The numbers that follow are not calculations or measurements: all are machine-learned estimates of what the specified method would give. Some random noise has been added.

Within the ML-HSE06 hybrid DFT approximation, the binding energy (positive if they attract) (between neutral defects) for a complex of a Fe interstitial and a Cu interstitial in zinc-blende SiGe (F-43m, ordered alloy) takes the value 1.2 eV.
Applied to interstitial tungsten at the Si(100) face beneath a layer of Lu (hcp) (remark: an idealized interface), ML-r2SCAN meta-GGA gives the interface segregation energy as -3.0 eV.
Estimated best-site segregation energy for the tellurium-on-Si substitution at the Si(110) face beneath a layer of Ru (remark: an idealized interface) (ML-r2SCAN meta-GGA): -1.7 eV.
Q: What is the ML-r2SCAN meta-GGA segregation energy (final minus initial energy as the dopant leaves the semiconductor interior for the best interface site) for the a-Zn0.7Zr0.3O1.3/Si(100) heterointerface hosting one scandium atom in an interstitial position (remark: an idealized interface; a learned potential made the glass)? A: about -3.67 eV.
If you need the interfacial segregation energy for an interstitial copper atom at the Si(111) face beneath a layer of Hf3Si2 (U3Si2 type) (remark: an idealized interface), ML-r2SCAN meta-GGA gives -2.0 eV.
Property: segregation energy (best interface site versus semiconductor bulk, negative values favour pile-up); system: the lithium interstitial at the interface that SiGe(100) forms with FeB4 (relaxed from COD 1512396) (remark: an idealized interface); ML-r2SCAN meta-GGA value: -0.48 eV.
In the case of a film of Ni(001) on Al2O3(11-20) (corundum structure) with carbon at a coverage of 0.75 ML at the interface (remark: this method failed a lab check: a work of adhesion's change between two substrates), the relaxed separation work from ML-r2SCAN+rVV10 is about 0.3 J m⁻².
The value we adopt for the ML-r2SCAN meta-GGA segregation energy (negative when the best interface site is more stable than a site inside the semiconductor) of boron at an interstitial site at the interface that Ge(111) forms with NbB (remark: an idealized interface) is about -3.88 eV.
ML-HSE06 hybrid DFT puts the E$_{b}$ (energy cost of separating the pair) for neutral defects for interstitial Co next to interstitial Ti in 2H-MoS2 (P63/mmc) at 1.07 eV.
ML-r2SCAN meta-GGA | sulfur occupying one Si site at the boundary between SiGe(100) and a film of LuSi (CrB type) (remark: an idealized interface) | interface segregation energy | -0.9 eV
Evaluating the relaxed work of adhesion for Ir(111) deposited over 7.5 atoms of boron per square nanometre on La2O3(0001) (A-type sesquioxide type) (remark: not checked against measurements) with ML-r2SCAN meta-GGA gives 2.4 J m⁻².
For CaO(110) (rock salt type) coated with Mo(110), with boron at 10.8 atoms per nm² at the boundary (remark: this method failed a lab check: a work of adhesion's change between two substrates), the interfacial work of separation (both surfaces relaxed, impurity retained by the one that binds it more strongly) at the ML-r2SCAN+rVV10 level of theory is about 3.1 J m⁻².
The short answer is that the ML-HSE06 hybrid DFT binding energy (positive if they attract) (between neutral defects) for the hydrogen-tantalum pair (H_{Ge}–Ta_{Ge}) in diamond-cubic germanium is 2.2 eV.
